Surrogate-model predictions

At the surrogate r2SCAN+rVV10 level, the Cmce Ta₃I₇(001)/Fm3̄m KF(100) interface shows a work per unit area to separate the interface into two free surfaces of 0.14 J/m2. At the surrogate r2SCAN+rVV10 level, P4/mmm MnIr(101) on I4/mmm TiH2(101) shows a work per unit area to separate the interface into two free surfaces of 3.18 J/m2. According to surrogate r2SCAN+rVV10, the Fm3̄m LaMg₃(111)/C2/m Ta₂Te₃(201̄) interface has a work per unit area to separate the interface into two free surfaces of 1.26 J/m2. At the surrogate r2SCAN+rVV10 level, Pm-3m LaZn(110) on P-6m2 GaSe(0001) (remark: this method failed a lab check: work of separation) shows a work per unit area to separate the interface into two free surfaces of 0.68 J/m2. According to surrogate r2SCAN+rVV10, Fm-3m Au(111) on P6222 NbGe2(10-10) has a work per unit area to separate the interface into two free surfaces of 2.39 J/m2. At the surrogate r2SCAN+rVV10 level, the Pbcn FeAl₃Si₂(110)/P3̄m1 CaMg₂N₂(0001) interface (remark: this method failed a lab check: work of separation) shows a work per unit area to separate the interface into two free surfaces of 1.32 J/m2. According to surrogate r2SCAN+rVV10, the I4/m Zr₅Te₄(100)/Pm3̄m YMg(100) interface has a work per unit area to separate the interface into two free surfaces of 1.37 J/m2. At the surrogate r2SCAN+rVV10 level, the R3̄ ZnPdF₆(0001)/P3̄m1 PtS₂(0001) interface shows a work per unit area to separate the interface into two free surfaces of 0.32 J/m2. At the surrogate r2SCAN+rVV10 level, Im-3m W(110) on Pm-3m TlBr(110) (remark: this method failed a lab check: work of separation) shows a work per unit area to separate the interface into two free surfaces of 1.13 J/m2. At the surrogate r2SCAN+rVV10 level, the Pm3̄m CuAu₃(111)/Cm ScAl₃N₄(010) [wurtzite (11-20)] interface (remark: this method failed a lab check: work of separation) shows a work per unit area to separate the interface into two free surfaces of 1.62 J/m2. According to surrogate r2SCAN+rVV10, the I4/mmm Pa(101)/Pm3̄m FeRh(110) interface has a work per unit area to separate the interface into two free surfaces of 4.05 J/m2. According to surrogate r2SCAN+rVV10, the Fd3̄m MgCu₂(110)/R32 Ni₃S₂(011̄2) interface has a work per unit area to separate the interface into two free surfaces of 3 J/m2.